Estimates for ideal, clean interfaces

Crystal & Functional & Remark & Work of separation [J/m²] \\
\hline
Zr$_{5}$Al$_{3}$C(0001) deposited on GeSb$_{2}$Te$_{4}$(0001) & ML-predicted r2SCAN+rVV10 & this method failed a lab check: work of separation & 2.1 \\
TbHg(100) deposited on Er$_{2}$O$_{2}$Se(01$\bar{1}$1) & ML-predicted r2SCAN+rVV10 & this method failed a lab check: work of separation & 1.9 \\
Pm-3m Ni3Ge(100) on Fd-3m MgIn2S4(100) & ML-predicted r2SCAN+rVV10 & this method failed a lab check: work of separation & 2.6 \\
Sn(100) deposited on Gd$_{2}$BiO$_{2}$(001) & ML-predicted r2SCAN+rVV10 & - & 1.8 \\
Fm-3m NaH(100) on P42/mnm ZnSb2O6(100) & ML-predicted r2SCAN+rVV10 & - & 0.7 \\
CaMg$_{2}$N$_{2}$(0001) deposited on NaO(0001) & ML-predicted r2SCAN+rVV10 & - & 0.6 \\
film of tetragonal Mn3Ga(001) on tetragonal Cu2ZnGeS4(110) & ML-predicted r2SCAN+rVV10 & this method failed a lab check: work of separation & 2.1 \\
LaSn$_{3}$(100) deposited on Au(100) & ML-predicted r2SCAN+rVV10 & - & 2.2 \\
Sn(100) deposited on NbRu(101) & ML-predicted r2SCAN+rVV10 & - & 2.9 \\
Pca21 ZrO2(110) on Pna21 ZnGeN2(010) & ML-predicted r2SCAN+rVV10 & - & 1.5 \\
I41md TaAs(001) on I4/mcm Nb5Si3(110) & ML-predicted r2SCAN+rVV10 & - & 5.3 \\
ZrB$_{2}$(10$\bar{1}$1) deposited on tetragonal MoO$_{2}$(001) & ML-predicted r2SCAN+rVV10 & - & 2.7 \\
V(110) bonded to SnO$_{2}$(100) (rutile structure) & ML-predicted r2SCAN+rVV10 & this method failed a lab check: a work of adhesion's change between two substrates & 5.2 \\
TiAl$_{3}$(001) deposited on CoB(110) & ML-predicted r2SCAN+rVV10 & - & 4.3 \\
Pm-3m TbZn(110) on R-3 BaSnF6(01-12) & ML-predicted r2SCAN+rVV10 & this method failed a lab check: work of separation & 2.5 \\
Cu$_{2}$ZnGeSe$_{4}$(001) deposited on SrN$_{2}$O$_{6}$(100) & ML-predicted r2SCAN+rVV10 & - & 0.3 \\
Pd$_{7}$Se$_{4}$(100) deposited on ZnSiN$_{2}$(010) & ML-predicted r2SCAN+rVV10 & this method failed a lab check: work of separation & 1.7 \\
I4/mcm CuAl2(101) on C2/c GdNbO4(110) & ML-predicted r2SCAN+rVV10 & this method failed a lab check: work of separation & 1.1 \\
Ti$_{3}$InN(100) deposited on BaTe$_{3}$(001) & ML-predicted r2SCAN+rVV10 & this method failed a lab check: work of separation & 2.4 \\
R-3c NdAlO3(0001) on R-3c GaF3(01-12) & ML-predicted r2SCAN+rVV10 & - & 1.8 \\
TiO$_{2}$(112) (I4$_{1}$/amd) deposited on Bi$_{2}$GeO$_{5}$(110) & ML-predicted r2SCAN+rVV10 & - & 0.6 \\
TbMg(110) deposited on SiTe$_{2}$(0001) & ML-predicted r2SCAN+rVV10 & - & 2.1 \\
F-43m NbFeSb(100) on Pnnm CaCl2(010) & ML-predicted r2SCAN+rVV10 & - & 0.7 \\
Pnma TiSi(110) on P-6m2 ZrTe(10-11) & ML-predicted r2SCAN+rVV10 & - & 2.5 \\